Mn3N2 (Pnnm) by ML-r²SCAN => mean linear thermal expansion at 300 K 11.1 ppm/K
Fe3Te3Cl2O12F (C2) by ML-r2SCAN+U => hole mass 5.4 m_e
CsAlF4 (I4/mcm) by ML-HSE => estimated band gap 9.02 eV
Mg2PN3 (Cmc21), Cu on Mg's site, in the growth that favours it most by ML-r2SCAN with HSE06 band edges (remark: further charges may be stable) => formation energy with Fermi level in mid gap 1.38 eV
GeAs2Te4 (R-3m) by ML-r2SCAN+rVV10 (remark: without LO-TO splitting) => highest zone-center phonon frequency 200 cm⁻¹
AgGe2SbS4 (R-3m), (10-11) facet by ML-r²SCAN => surface energy 0.15 J/m²
NbFeRhRu (Pmmm) by ML-r²SCAN => plasma frequency 4.80 eV
TeO3 (Pnma), (111) surface, from the bulk band edges by ML-HSE => ionization potential 9.42 eV
AlP/AlxGa1−xSb (x = 0.5), strained to GaAs (001) by ML-HSE06 with spin–orbit coupling (remark: this method failed a lab check) => hole barrier from the first layer into the second -1.78 eV
CrMn3Co4 (P21/m) by ML-r²SCAN => bulk modulus 156 GPa
filled skutterudite PrOs4P12 by ML-r²SCAN => formation energy -0.66 eV per atom
Bi2RhIrSe2 (P21) by ML-r2SCAN+rVV10 => shear modulus 71 GPa
amorphous Hf87W13 oxide by ML-r2SCAN with HSE06's shift (remark: a learned potential made the glass; this method failed a lab check) => estimated Tauc gap 4.24 eV
Fe35Mn4GeO40 (Cm) by ML-r2SCAN+U => bulk modulus 159 GPa
HgAu2F8 (P21/c) by ML-r²SCAN (remark: without LO-TO splitting) => highest zone-center phonon frequency 615 cm⁻¹
In0.125Al0.875As0.375P0.625/AlP, strained to GaAs (001) by ML-HSE06 with spin–orbit coupling (remark: this method failed a lab check) => hole barrier from the first layer into the second 0.19 eV
CaPd4P2 (P21/c), (10-1) surface by ML-r²SCAN => work function 4.08 eV
FrYbCl3 (Pm-3m) by ML-r2SCAN+rVV10 => mean electron effective mass 0.34 electron masses
cubic HfO2(111) on a tetragonal SnO2(100) substrate, coincidence cell 2 by ML-r2SCAN+rVV10 with HSE06 band edges => valence offset (film less substrate) 0.50 eV
monolayer GaTe on Ga(010) by ML-r2SCAN+rVV10 => unrelaxed work of separation 0.41 J/m²
ML GaSe on a Bi(01-12) electrode by ML-r2SCAN+rVV10 with HSE06 band edges (remark: this method failed a lab check) => electron barrier 0.80 eV
R-3m KLaO2(0001) on P-4m2 CdZnTe2(001) [zincblende (100)] by ML-r2SCAN+rVV10 with HSE06 band edges => valence offset (film less substrate) -0.26 eV
Y7Au4Cu (P-3m1) by ML-r²SCAN => plasma frequency 2.85 eV
Zr2Mn2RuO3 (P63/mmc), (10-10) facet by ML-r²SCAN => surface energy 1.35 J/m²